Estimates, from a fitted model

# ML-estimated volume modulus [GPa]; ML-estimated enthalpy of formation [eV/atom]
MgTeS4 (P2/c, monoclinic) is 27.7, -0.55
CeMg3Te5 is 36.1, -1.20
BaAu2(SiO4)2 (C2/c) is 54, -2.07
Gd2GeH6O8 is 91, -2.08
Ba3Sb2O8 is 75, -2.52
KZn2CdF7 is 68, -2.68
Mn0.75Fe0.25 is 118, -0.05
Y2Ga4O9 is 177, -2.86
CsEuFe4P4 (P4/mmm, tetragonal) is 58, -0.74
Ba0.93La0.07FeO2.833 is 123, -2.36
CeMg2Ge2 is 63, -0.61
NiRuCl6 is 18.1, -0.81
Cu1.96S0.9Te0.1 is 83, -0.26
Mg2LuO4 is 147, -3.28
Cs2Mn3O7 is 59, -1.98
SnC2 is 170, 0.66
MgSiO4 is 109, -2.63
Tl2MoBr6 is 17.8, -0.85
Sr3NiNb2O9 is 151, -2.98
TaSbF10 is 14.2, -2.78
Sr3Nb4O12F2 is 121, -3.24
Si0.99Ge0.01 is 95, -0.07
Hf3NiO (Cmcm, orthorhombic) is 174, -1.38
SrFe2Bi2O7 is 95, -1.80
CeCoAl5 is 98, -0.47
Sr2ZnSn2S6O is 45.6, -1.41
BaSnS3 is 53, -1.36
AlFe2C is 180, -0.17
Dy2Ti2Se7 is 66, -1.60
ScRh3B0.95P0.05 is 206, -0.76
Fe(BrO3)3 is 33.0, -0.25
CaIn5Rh is 67, -0.45